Machine-learning estimates, not calculations

* fcc Pd(100) on top of hexagonal MoC(11-20): ML-predicted r2SCAN+rVV10 work of separation 4.6 J m-2
* rhombohedral CuRhO2(01-12) on top of cubic ZnAl2O4(110): ML-predicted r2SCAN+rVV10 work of separation 1.44 J m-2
* P6/mmm NbB2(0001) on I-42d AgGaSe2(101): ML-predicted r2SCAN+rVV10 (remark: this method failed a lab check: work of separation) work of separation 2.7 J m-2
* B2 VTc(110) on top of hexagonal LiO(0001): ML-predicted r2SCAN+rVV10 (remark: this method failed a lab check: work of separation) work of separation 0.88 J m-2
* cubic Nb3Ge(111) on top of hexagonal Si3N4(0001): ML-predicted r2SCAN+rVV10 (remark: this method failed a lab check: work of separation) work of separation 3.52 J m-2
* orthorhombic Pd2B(101) on top of trigonal SnSe2(0001): ML-predicted r2SCAN+rVV10 (remark: this method failed a lab check: work of separation) work of separation 0.87 J m-2
* β-W(100) on top of hexagonal Zr(10-10): ML-predicted r2SCAN+rVV10 work of separation 5.22 J m-2
* tetragonal TiSb2(101) on top of tetragonal MnIr(112): ML-predicted r2SCAN+rVV10 work of separation 2.92 J m-2
* tetragonal Zr2Si(001) on top of monoclinic ZrO2(11-1): ML-predicted r2SCAN+rVV10 (remark: this method failed a lab check: work of separation) work of separation 2.48 J m-2
* P-3m1 ZrTe2(0001) on P213 CoSi(111): ML-predicted r2SCAN+rVV10 work of separation 1.28 J m-2
* Cmce Ba2PdF6(100) on Fm-3m CaS(100): ML-predicted r2SCAN+rVV10 work of separation 0.89 J m-2
* α-CdP2(110) on top of antiperovskite Sr3BiN(110): ML-predicted r2SCAN+rVV10 work of separation 0.93 J m-2